Estimated by a model fitted to DFT

With ML-estimated HSE06, we obtain for the nearest-neighbour configuration of the Zn_Ga substitutional defect and a single Zn vacancy in InGaZnO4 (P2/m) (an ordered alloy) a binding energy of the pair in charge state +1 of 0.76 eV. With ML-predicted HSE06, we obtain for Re occupying one Si site next to the C interstitial in beta-Si3N4 a pair binding energy (Re_Si(+1) + C_i(+1) → Re_Si–C_i(+2)) of 0.05 eV. Calculations on substitutional Cl on the N sublattice next to an extra, interstitial Cl atom in cubic BN with ML-estimated HSE06 yield a fixed-charge binding energy for Cl_N(+2) + Cl_i(+1) → Cl_N–Cl_i(+3) of -1.32 eV. With surrogate HSE06, we obtain for a nearest-neighbor pair of a Mn atom at an interstitial site and Mg on the Si site in SiGe, ordered as zinc blende (the real alloy is random) a binding energy (positive if they attract) (between neutral defects) of 2.17 eV. With estimated HSE06, we obtain for a nearest-neighbor pair of zirconium in place of one indium atom and an Ag_In substitution in bixbyite In2O3 a neutral binding energy of 2.05 eV. Calculations on a Ca_In substitution next to a Ge_In substitution in zinc-blende InP (F-43m) with ML-HSE06 yield a binding energy when E_F lies at the conduction band's bottom of 0.37 eV. With estimated HSE06, we obtain for rhenium at an aluminum site next to a nitrogen interstitial in wurtzite AlN a neutral-state association energy of 2.89 eV. With ML-HSE06, we obtain for the Mg_Hf-Se_O complex in monoclinic HfO2 (P21/c) a fixed-charge binding energy for Mg_Hf(-2) + Se_O(+2) → Mg_Hf–Se_O(0) of 2.25 eV. With estimated HSE06, we obtain for a nearest-neighbor pair of substitutional C on the Zn sublattice and a Be atom occupying a Zn site in cubic ZnTe an equilibrium binding energy at mid-gap of 0.19 eV. With estimated HSE06, we obtain for As on Si's site next to Sr on Si's site in α-quartz SiO2 (P3221) a binding energy associated with As_Si(+1) + Sr_Si(+1) → As_Si–Sr_Si(+2) of 0.42 eV. Calculations on Ta on Mo's site next to Ti on Mo's site in bulk 2H-MoS2 with estimated HSE06 yield a stabilization energy of the pair in Ta_Mo(-1) + Ti_Mo(-1) → Ta_Mo–Ti_Mo(-2) of -0.48 eV. Calculations on the nearest-neighbour pair of Si at a site normally held by O and one Te atom in place of a host O atom in orthorhombic Si2N2O with surrogate HSE06 yield a pair binding energy (Si_O(-2) + Te_O(0) → Si_O–Te_O(-2)) of 0.82 eV. Calculations on the B_Zr-Fe_i pair in monoclinic ZrO2 with ML-HSE06 yield a binding energy (positive if they attract) (B_Zr(-1) + Fe_i(+2) → B_Zr–Fe_i(+1)) of 2 eV. With estimated HSE06, we obtain for Al on Hf's site next to Mg on Si's site in hafnon (HfSiO4) an energy gain upon Al_Hf(0) + Mg_Si(0) → Al_Hf–Mg_Si(0) of 1.52 eV. With estimated HSE06, we obtain for B at a site normally held by C and the Cl-on-C substitution on neighbouring sites in 3C-SiC an energy gain upon B_C(-1) + Cl_C(+2) → B_C–Cl_C(+1) of 1.13 eV. Calculations on a vacancy on the Ga sublattice with one In atom in place of a host Ga atom as its nearest neighbour in wurtzite GaN with ML-estimated HSE06 yield a complex binding energy with E_F at mid-gap of 0.14 eV.